# ML estimates for materials that may not exist

Q: What does ML-r2SCAN give for ordered BaPd3Ga0.5Al0.5 in R-3m?
A: The cohesive energy is 4.23 eV/atom.

Q: What does ML-r2SCAN give for Sn8Ni3Cu3CaSr in Cmcm?
A: The cohesive energy is 3.75 eV/atom.